WRh3/Si(110) metal-semiconductor junction, with segregated Se by ML-r2SCAN → interfacial energy γ -0.54 J/m²
TiCu/CdTe(001) metal-semiconductor junction by ML-r2SCAN → interfacial energy γ 0.20 J/m²
TaB2/Ge(110) metal-semiconductor junction by ML-r2SCAN → interfacial energy γ 1.27 J/m²
Ti5Te4/CdS(000-1) metal-semiconductor junction by ML-r2SCAN → interfacial energy γ -0.63 J/m²
Au2Pb/Si(111) metal-semiconductor junction by ML-r2SCAN → interfacial energy γ 0.33 J/m²
PtGe2 on Cd2SeTe(001) by ML-r2SCAN → interfacial energy γ 0.73 J/m²
Al/H-terminated diamond(111) metal-semiconductor junction by ML-r2SCAN → interfacial energy γ 0.11 J/m²
VPd3/AlGaAs2(001) metal-semiconductor junction by ML-r2SCAN → interfacial energy γ 0.27 J/m²